Surrogate-model predictions

orthorhombic YGe3(010)/TiO2(101) (I41/amd) interface / estimated r2SCAN+rVV10 (remark: this method failed a lab check: work of separation) / work of separation per unit area 1.82 J m-2